These calculated values have been blurred a little, so none is exact

Within approximate DFT-HSE06, Mg on In's site next to Mg on In's site in bixbyite In2O3 (Ia-3) is found to have a binding energy (positive if they attract) (Mg_In(0) + Mg_In(0) → Mg_In–Mg_In(0)) of 1.05 eV. A pair made of substitutional S and a Cl interstitial (S_Si–Clᵢ) in elemental silicon was studied in approximate DFT-HSE06, where its binding energy (positive if they attract) (S_Si(0) + Cl_i(+1) → S_Si–Cl_i(+1)) equals 1.6 eV. Within approximate DFT-HSE06, a pair made of a F-on-O substitution and a N-on-O substitution (FO–NO) in theta-aluminum(III) oxide is found to have a binding energy (positive if they attract) (F_O(+1) + N_O(-1) → F_O–N_O(0)) of 0.81 eV. Within approximate DFT-HSE06, C on Si's site next to Mg on Si's site in α-quartz SiO2 (P3221) (remark: C_Si–Mg_Si can rearrange into a lower defect) is found to have a transition level above valence band (-1/-2) of 3.88 eV.